Machine-learning estimates for real and hypothetical materials (not simulated directly).

With ML-r²SCAN, we obtain for Ir2Si on InP(110) an interfacial energy of 0.81 J m-2.
Calculations on Mg2Cu on 4H-SiC (0001) with ML-r²SCAN yield an interfacial energy of 1.46 J m-2.
With ML-r²SCAN, we obtain for RhSi on GaN (0001) an interfacial energy of 1.56 J m-2.
With ML-r²SCAN, we obtain for PdTe on c-BN (110) an interfacial energy of 3.40 J m-2.
With ML-r²SCAN, we obtain for Pt7Cu on GaAs (100) an interfacial energy of -0.18 J m-2.
Calculations on Rh2Ge on GaP (100) with ML-r²SCAN yield an interfacial energy of 0.64 J m-2.
Calculations on Nb3Rh on Ge (110) with ML-r²SCAN yield an interfacial energy of 0.49 J m-2.
With ML-r²SCAN, we obtain for Y5Ge3 on diamond(001) an interfacial energy of 3.54 J m-2.
With ML-r²SCAN, we obtain for IrSn2 on InGaP2 (110) an interfacial energy of 0.85 J m-2.
With ML-r²SCAN, we obtain for Ni3Sn4 on O-terminated diamond (110) an interfacial energy of 0.99 J m-2.
With ML-r²SCAN, we obtain for YIr on AlGaN2 (10-10) an interfacial energy of 0.23 J m-2.
With ML-r²SCAN, we obtain for NiAl on CdS (0001) an interfacial energy of 0.87 J m-2.
With ML-r²SCAN, we obtain for MnB on Si(111) an interfacial energy of 2.22 J m-2.
Calculations on ReB2 on ZnTe (001) with ML-r²SCAN yield an interfacial energy of 2.80 J m-2.
Calculations on RhSi on H-terminated diamond (111) with ML-r²SCAN yield an interfacial energy of 0.67 J m-2.
With ML-r²SCAN, we obtain for TiFe on Si (110), with segregated Zr an interfacial energy of 0.24 J m-2.
With ML-r²SCAN, we obtain for NbB on InGaAs2 (001) an interfacial energy of 1.49 J m-2.
With ML-r²SCAN, we obtain for Ca on β-Ga2O3 (-201) an interfacial energy of -6.42 J m-2.
Calculations on ErH2 on ZnO(000-1) with ML-r²SCAN yield an interfacial energy of -5.36 J m-2.
With ML-r²SCAN, we obtain for ScGa on ZnSe (001) an interfacial energy of -0.97 J m-2.
With ML-r²SCAN, we obtain for Sc5Si3 on β-Ga2O3 (100) an interfacial energy of -3.91 J m-2.
With ML-r²SCAN, we obtain for IrGe on diamond (110) an interfacial energy of 4.00 J m-2.
With ML-r²SCAN, we obtain for CrP2 on ZnO (000-1) an interfacial energy of 0.88 J m-2.
With ML-r²SCAN, we obtain for Ta5Si3 on diamond (110) an interfacial energy of 4.12 J m-2.
Calculations on Nb3Pt on Si (110), with segregated In with ML-r²SCAN yield an interfacial energy of 0.51 J m-2.
With ML-r²SCAN, we obtain for Y3Au2 on AlAs (110) an interfacial energy of -0.69 J m-2.
Calculations on Sb on c-BN (110) with ML-r²SCAN yield an interfacial energy of 3.42 J m-2.
With ML-r²SCAN, we obtain for Tb on ZnTe(001) an interfacial energy of -2.08 J m-2.
With ML-r²SCAN, we obtain for AuPb3 on ZnO (000-1) an interfacial energy of 0.86 J m-2.
Calculations on Zr3Au on diamond (111) with ML-r²SCAN yield an interfacial energy of 2.51 J m-2.
With ML-r²SCAN, we obtain for Ta2AlC on Cd2SeTe (001) an interfacial energy of 0.35 J m-2.
Calculations on AuCu3 on ZnSe(001) with ML-r²SCAN yield an interfacial energy of 1.01 J m-2.